Task: estimate the ML-r²SCAN result for the monoclinic cerium zinc zirconium nitride Ce2ZnZr5N10(010) surface (Cm).
Answer: ionization potential 4.10 eV

Task: estimate the ML-r2SCAN+rVV10 result for the rhombohedral CuIn2HfYSe5(10-11) surface (R-3m).
Answer: ionization potential 4.53 eV

Task: estimate the ML-r²SCAN result for the monoclinic Sc2MgSeN2(101) surface (P21/m).
Answer: ionization potential 4.67 eV

Task: estimate the ML-r2SCAN+rVV10 result for the orthorhombic silver beryllium gold sulfide AgBe2AuS4(120) surface (Pmn21).
Answer: ionization potential 5.93 eV

Task: estimate the ML-r2SCAN+rVV10 result for the hexagonal copper barium bismuth telluride CuBa2BiTe(10-10) surface (P63/mmc).
Answer: ionization potential 3.49 eV

Q: What does ML-r²SCAN give for the hexagonal indium copper oxide InCuO2(10-10) surface (P63/mmc)?
A: The ionization potential is 5.09 eV.

Task: estimate the ML-r²SCAN result for the orthorhombic Mg4Te3Se(010) surface (Pmn21).
Answer: ionization potential 6.17 eV

Task: estimate the ML-r2SCAN+rVV10 result for the tetragonal Bi2LuO4Cl(001) surface (P4/mmm).
Answer: ionization potential 6.99 eV